Provenance: each value below was estimated by a machine-learned model emulating the named method, and none was calculated or measured. Some random noise has been added.

The value we adopt for the ML-estimated HSE06 hybrid DFT binding energy (positive if they attract) (between neutral defects) of an indium–ruthenium defect pair (In_{Al}–Ru_{Al}) in AlAs (aluminum arsenide) is about 0.2 eV.
Here the dopant segregation energy (positive if the dopant prefers the semiconductor interior to every interface site) for substitutional Sn sitting between the V (bcc) film and the SiGe (001) surface (remark: an idealized interface) is given by ML-estimated r2SCAN meta-GGA as -0.4 eV.
This section concerns Ca on Ge's site next to P on Ge's site in zinc-blende SiGe (F-43m, an ordered alloy), whose pairing energy for neutral defects (energy released on pairing) in ML-estimated HSE06 hybrid DFT is 1.47 eV.
For a system consisting of interstitial Mo bound to a dopant-vacancy complex of composition Zn3V in diamond-cubic Ge (Fd-3m), the ML-estimated HSE06 hybrid DFT capture energy (drop in energy on adding one neutral interstitial to the neutral cluster) is about 1.90 eV.
In the ML-estimated HSE06 hybrid DFT description of Ag in an interstitial position next to Li in an interstitial position in rutile GeO2, the binding energy (positive if they attract) (between neutral defects) is about 0.7 eV.
For reference, the ML-estimated HSE06 hybrid DFT pairing energy (neutral defects, isolated defects minus complex) for Fe on Si's site next to Ga on Si's site in zinc-blende SiGe (F-43m, an ordered alloy) is 0.4 eV.
For the Nb interstitial at the junction of ZrSi$_2$ and Ge (001) (remark: an idealized interface), we find the ML-estimated r2SCAN meta-GGA segregation energy per atom (most stable interface position minus a position inside the semiconductor) to be -2.83 eV.
Checked the ML-estimated r2SCAN meta-GGA best-site segregation energy for Ti at an interstitial site at the interface that Si (111) forms with Cd (remark: an idealized interface) and got -1.0 eV.
The interfacial work of separation (both surfaces relaxed, impurity retained by the one that binds it more strongly) for the Zn (0001)-on-TaB (111) interface carrying 4.9 F atoms per square nanometre (remark: this method has passed no lab check, and failed one on pairs that react), according to ML-estimated r²SCAN+rVV10, is 1.32 J/m2.
The ML-estimated HSE06 hybrid DFT value of the binding energy (positive if they attract) (between neutral defects) for Co on Ge's site next to interstitial Ta in zinc-blende SiGe (F-43m, an ordered alloy) is 2.4 eV.
